Predictions of a model fitted to DFT (not simulated directly).

ML-r2SCAN meta-GGA run on a-SiO2/(Ge,Sc)O_x/a-HfO2 (interlayer with Ge:Sc = 50:50 and 3.6×10¹⁴ cations cm⁻²) (remark: a learned potential made the glass; this method failed a lab check; the HfO2 is largely crystalline) finished: Vth change = -0.090 V
ML-r²SCAN with HSE06 band edges run on NbPtSi/c-BN(001) (remark: this method failed a lab check) finished: φ_Bn = 3.22 eV
ML-r²SCAN+rVV10 with HSE06 band edges run on AgAlTe2(110)/PtS(101) heterojunction finished: hole barrier from the film into the substrate = 0.17 eV
ML-r2SCAN meta-GGA run on CoZr3Cu3P2 (space group P-62m, hexagonal) finished: plasma energy ħω_p = 2.12 eV